Approximate values: calculated results with some random noise added.

Approximate r2SCAN with HSE06 band edges puts the p-type SBH for Nb3Au deposited on CdS (0001) (remark: this method failed its lab check) at 2.63 eV.
The approximate HSE06 hybrid DFT functional places the complex binding energy (N_O⁻ + H_i⁻ → (N_O-H_i)²⁻, isolated defects minus complex) for a complex of N incorporated on the O sublattice and H in an interstitial position in cubic O3Sc2 (Ia-3, cubic) at about -0.37 eV.
In approximate HSE06 hybrid DFT, the triple donor level (3+/2+) above E_v associated with a complex of O incorporated on the C sublattice and a vacant C site in 3C-CSi (F-43m, cubic) is 0.51 eV.
For reference, the approximate r2SCAN+rVV10 ideal work of separation for a film of trigonal BaMg2Bi2 (0001) on ilmenite-type CaSnO3 (0001) is 0.8 J m-2.
[approximate HSE06 hybrid DFT] The migration barrier within the (0 0 1) plane for interstitial Na (Na_i) diffusion in bulk 2H-Se2W (P63/mmc, hexagonal, +1 charge state) (remark: r2SCAN's barrier changed by -0.11 eV from the smaller supercell to the larger, so it may not be converged in the cell's size) is 1.0 eV.
